# Properties predicted by machine learning for real and hypothetical materials

ZrS3 in P21/m, substitutional F impurity at the S site by ML-DD-RSH-CAM (remark: further charges may be stable) → (0/+1) level relative to the valence band maximum 2.16 eV